Surrogate-model predictions for known or invented materials.

According to ML-DFT (r2SCAN), BaPbS3 [#62] (at 300 K) has a lattice thermal conductivity of a polycrystal with 100 nm grains of 1.23 W m-1 K-1.